According to ML-r²SCAN, Mg3NbIr4 (P4/mmm) has a magnetisation of 0.02 T.